These calculated values have been blurred a little, so none is exact

4H-SiC, migration of the molybdenum interstitial, singly positive, unpaired electrons: 1 by approximate DFT-r2SCAN -> migration energy for two-dimensional diffusion in the (0 0 1) plane 3.39 eV
ferroelectric orthorhombic HfO₂, nitrogen at the oxygen position paired with tantalum at the hafnium position (N_O–Ta_Hf) by approximate DFT-HSE06 (remark: some electrons of N_O–Ta_Hf(-4) may be the host's own; some electrons of N_O–Ta_Hf(-5) may be the host's own; N_O–Ta_Hf(-5) may not be converged) -> (4-/5-) transition level above the valence band 5.78 eV